Machine-learning estimates, not calculations

Crystal; Functional; Work of separation per unit area [J/m2]
RuO2(110)/Ni2B(211) interface; surrogate r²SCAN+rVV10; 2.44
tetragonal MoO2(001)/TaMoN(001) interface; surrogate r²SCAN+rVV10; 1.99